Values estimated by a neural network for real and hypothetical materials

At the ML-r²SCAN level, the dilute limit of Ni doping in fcc copper shows an E_sol relative to the pure solute element of 0.08 eV.
According to ML-r2SCAN+U and HSE06, MnCr7Bi3Sb4O30 (space group Fdd2) has a static k value of 21.8.
According to ML-r²SCAN, Zr24Ag7SnN8 (space group Cmcm) has a bulk modulus B0 of 146 GPa.
According to ML-r²SCAN, La3Zr on amorphous HfO2 (remark: a learned potential made the glass) has an unrelaxed work of separation of 3.18 J m-2.